{"compound": "Fe3K3MoO13Si2", "space_group": "C2221, #20", "method": "ML-r2SCAN+U", "estimated least direct gap slope with log volume [eV]": 0.54}